Machine-learning estimates, not calculations

Q: What does ML-r2SCAN+rVV10 give for hexagonal NbSi2(10-11) grown on cubic NiMnSb(111)?
A: The work of separation per unit area is 3.19 J m⁻².

Q: What does ML-r2SCAN+rVV10 give for P63/mmc NiAs(10-11) on Pmmn CuTe(001)?
A: The work of separation per unit area is 0.92 J m⁻².

Task: estimate the ML-r2SCAN+rVV10 result for cubic BaSnO3(110) grown on monoclinic MgWO4(110).
Answer: work of separation per unit area 1.41 J m⁻²

Q: What does ML-r2SCAN+rVV10 give for C11b TaNi2(112) grown on orthorhombic PdSi(011)?
A: The work of separation per unit area is 4 J m⁻².

Q: What does ML-r2SCAN+rVV10 give for monoclinic Ni5Ge3(100) grown on cubic ZrMo2(111)?
A: The work of separation per unit area is 4.76 J m⁻².

Q: What does ML-r2SCAN+rVV10 give for Si-terminated RuSi(111) (caesium chloride type) with an Y(0001) overlayer (remark: this method has passed no lab check, and failed one on pairs that react)?
A: The interface separation energy is 3.55 J m⁻².

Q: What does ML-r2SCAN+rVV10 give for kesterite-type Cu2ZnSnS4(001) grown on tetragonal SmSF(001)?
A: The work of separation per unit area is 0.73 J m⁻².

Task: estimate the ML-r2SCAN+rVV10 result for rutile-type IrO2(110) grown on hexagonal Cd(10-10).
Answer: work of separation per unit area 1.97 J m⁻²

Task: estimate the ML-r2SCAN+rVV10 result for cubic ScPt3(100) grown on hexagonal WS2(0001) (remark: this method failed a lab check: work of separation).
Answer: work of separation per unit area 1.33 J m⁻²

Task: estimate the ML-r2SCAN+rVV10 result for Pm-3m Pd3Sn(110) on Fm-3m AgCl(100) (remark: this method failed a lab check: work of separation).
Answer: work of separation per unit area 1.6 J m⁻²

Q: What does ML-r2SCAN+rVV10 give for tetragonal Nb3B2(110) grown on hexagonal Zr(0001)?
A: The work of separation per unit area is 5.1 J m⁻².

Task: estimate the ML-r2SCAN+rVV10 result for Pnma Sr2Sn(100) on I-42m NiSi3P4(100).
Answer: work of separation per unit area 1.63 J m⁻²

Task: estimate the ML-r2SCAN+rVV10 result for CsCl-type HoRh(110) grown on tetragonal CuGaSe2(110) (remark: this method failed a lab check: work of separation).
Answer: work of separation per unit area 1.9 J m⁻²

Task: estimate the ML-r2SCAN+rVV10 result for Fe2P-type Pd2Si(0001) grown on hexagonal V2AlC(0001).
Answer: work of separation per unit area 4.05 J m⁻²

Q: What does ML-r2SCAN+rVV10 give for tetragonal W2B(211) grown on rhombohedral KDyS2(10-14) (remark: this method failed a lab check: work of separation)?
A: The work of separation per unit area is 1.48 J m⁻².

Q: What does ML-r2SCAN+rVV10 give for P4/mbm Mo3B2(201) on P42/mnm RuO2(100)?
A: The work of separation per unit area is 3.98 J m⁻².